BiTiSe2 (R-3m), (10-14) surface by ML-r²SCAN → electron work function 4.52 eV
MgMoO4 (P212121, No. 19) by ML-r²SCAN → bulk modulus B 64 GPa
CuC4ORuH7Cl (C2/m, No. 12) by ML-r2SCAN+rVV10 (remark: without LO-TO splitting) → highest Γ-point phonon frequency 3119 cm^-1
GaNaO6Si2 clinopyroxene, (110) slab by ML-r²SCAN → ionization potential 7.75 eV
AgHgLaSe4Si (I-4, No. 82), missing Ag atom (v_Ag) by ML-r2SCAN with HSE06 band edges (remark: further charges may be stable) → charge-state transition level (0/−1) referenced to the VBM 0.05 eV
Bi3PdSr (Pmn21, No. 31) by ML-r2SCAN+rVV10 → ΔEf -0.48 eV atom⁻¹
Pd(001)/BeAl2O4(101) interface by ML-r2SCAN+rVV10 with HSE06 band edges → barrier height ΦBn 5.19 eV
LaS on Cd2SeTe(110) by ML-r²SCAN → interface energy -0.19 J/m²
LiAg2PO4 (I-4) by ML-r²SCAN → effective mass of electrons 0.48 m_0
Sr2FeZn3Sb4 (P-4m2) by ML-r²SCAN → predicted E_gap 0.00 eV
Be2HfN4Si (Pc, No. 7), (032) slab by ML-r2SCAN+rVV10 → ionization potential 5.08 eV
I4/mmm Bi2O2Se(103)/Pm-3m BaSnO3(100) heterointerface by ML-r2SCAN+rVV10 with HSE06 band edges → valence-band edge of Bi2O2Se above that of BaSnO3 1.56 eV